Estimates, from a fitted model

For each compound: ML-estimated bandgap [electron volts]; ML-estimated formation enthalpy [eV/at.]; ML-estimated Debye temperature [kelvin]
Ti2Cu9Al6O22 [P-1] 2.31 -2.21 570
KSn0.17Ge0.83Cl3 3.41 -1.48 174
SnPdSe2.4S0.6 1.32 -0.42 176
YGeS3 2.46 -1.44 269
In0.38Sc1.62O3 5.30 -3.55 597
Sr2MgTe3 3.01 -1.65 211
Ba4Ga5Cu0.95Ag0.05Se12 1.77 -1.35 211
Hg0.3Mn0.7Sc2Se4 1.30 -1.53 228
TlAg0.85Na0.15TeO3 2.85 -0.91 172
Ga0.1In0.9AgS2 1.98 -0.54 211
NaTbSe4 1.62 -1.28 219
Cu0.7Ni0.3O 1.43 -0.93 403
Sb0.0475Si0.9025Se 1.66 -0.38 221
CsLu2Ag3Te5 1.27 -0.93 152
Rb0.8Cs0.2CoO2 1.25 -1.49 284
Ca2MoW2Se2S6 1.25 -1.20 267